Estimates, from a fitted model

Columns: ML-estimated formation energy [eV/atom]; ML-estimated bulk modulus B [GPa]; ML-estimated coefficient of thermal expansion [10⁻⁶/K]; ML-estimated Debye temperature θ_D [K]; ML-estimated Young modulus [GPa]
AlGe2LiTe6: -0.42, 24.3, 14.6, 170, 29.9
CoCrTi2: -0.24, 163, 9.3, 450, 180
C2F2IRb: -1.20, 11.8, 34.3, 140, 13.9
HoCd2 (space group P6/mmm): -0.38, 62, 16.3, 220, 85
K3Sn2Cl11: -1.66, 12.3, 36.4, 170, 16.3
F2Nd2OSe: -3.70, 103, 11.9, 330, 129
Co11Y3: -0.19, 122, 11.0, 310, 124
Tl2ReBr6: -0.73, 19.0, 28.5, 110, 21.1
Cs0.2Rb0.8O2: -0.96, 20.2, 34.8, 160, 18.5
F32K6Si3Sr2Ta2: -3.50, 27.0, 23.3, 270, 35.6
Tl2.6Ba2Co0.4O6: -1.68, 107, 12.3, 260, 91
rhenium tetrabromide: -0.47, 13.4, 29.1, 120, 19.9
Fe0.73Pt1.27: -0.24, 237, 11.0, 300, 234
Cl4ErK: -2.51, 18.9, 26.2, 180, 22.1
Cu8Pd: -0.06, 146, 15.6, 330, 136
HfAl1.9Zn1.1: -0.44, 109, 13.0, 410, 187
Zr0.04Co0.96As2.92: -0.27, 128, 8.8, 420, 213
K4S7V2: -1.20, 19.0, 26.8, 210, 24.2
InLa4: -0.31, 35.9, 10.1, 160, 48.5
hexagonal As3Ce5 (space group P63/mcm): -1.25, 61, 13.0, 220, 85
CaO4Pr2: -3.56, 112, 12.2, 400, 144
Na6Se5Si: -1.17, 24.6, 29.2, 220, 29.1
ILiO6Rb4: -1.49, 40.2, 29.1, 250, 44.9
YbFeBr6: -1.33, 13.6, 23.7, 130, 20.3